Properties predicted by machine learning for materials that may not exist (not first-principles results)

When LiSiF$_{5}$ (C2/c, #15) is calculated with ML-r2SCAN, the ΔE to next CB is 2.30 eV.
We ran ML-r2SCAN on CsRb$_{4}$FeO$_{4}$ (Pbca, #61) and found that its ΔE to next CB is 0.49 eV.
We ran ML-r2SCAN+rVV10 on Cs$_{2}$CaNiSb$_{2}$ (P$\bar{4}$m2, #115) and found that its ΔE to next CB is 0.52 eV.
We ran ML-r2SCAN+rVV10 on Cs$_{3}$RbCa$_{2}$Br$_{6}$Cl$_{2}$ (I4/mmm, #139) and found that its ΔE to next CB is 0.23 eV.